Crystal, Symmetry, Functional, Index of refraction
Ca6O15Sc2Y4, I4/mmm, ML-HSE06, 1.8
HgTe4Zn3, C2, "ML-HSEsol, of the electrons alone, at long wavelengths", 2.9
O3Sn2Sr, Pnma, ML-HSE06, 2.2
B4O7Ra, Pmn2_1, ML-r2SCAN, 1.8
Ba3Ca2Ga12Fe8O35, R-3m, ML-r2SCAN, 2.1
Ba2HgS5, Pnma, ML-HSE06, 2.2
Ba3Bi2Te2Se4, R-3m, ML-r2SCAN and r2SCAN+rVV10, 3.1
BCaF3O, P2_1/c, ML-HSE06, 1.48